{"compound": "LiGeFe", "space_group": "P-4m2", "method": "ML-r2SCAN", "predicted band-gap energy [eV]": 0.00}
{"compound": "monoclinic TiS3(001)/HoNbO4(100) [P21/c] stack", "method": "ML-r2SCAN+rVV10 with HSE06 band edges", "remark": "4f levels left out", "valence band offset ΔEv (positive if lower in HoNbO4) [eV]": 1.05}